Properties predicted by machine learning for real and hypothetical materials (not simulated directly)

ML-DFT (r2SCAN) run on rhombohedral Au7Rh7ZrY (R-3m) finished: electronic density of states at the Fermi level N(E_F) = 0.694 per eV per atom
ML-DFT (r2SCAN) run on monoclinic IrVO4 (P2/c) finished: electronic density of states at the Fermi level N(E_F) = 0.208 per eV per atom
ML-DFT (r2SCAN) run on Sc2BiGa3 (R-3m) finished: electronic density of states at the Fermi level N(E_F) = 0.445 per eV per atom
ML-DFT (r2SCAN) run on tetragonal MoB4Pt4 (I4/mmm) finished: electronic density of states at the Fermi level N(E_F) = 0.286 per eV per atom
ML-r2SCAN+rVV10 run on hexagonal ordered NbTe0.5Se1.5 (P-6m2) finished: electronic density of states at the Fermi level N(E_F) = 0.409 per eV per atom
ML-DFT (r2SCAN) run on tetragonal Mg10Ru4Ho5 (P4/mbm) finished: electronic density of states at the Fermi level N(E_F) = 0.498 per eV per atom
ML-DFT (r2SCAN) run on orthorhombic As3N (Pmm2) finished: electronic density of states at the Fermi level N(E_F) = 0.0679 per eV per atom
ML-DFT (r2SCAN) run on orthorhombic Ni2La2Ca (C222_1) finished: electronic density of states at the Fermi level N(E_F) = 0.80 per eV per atom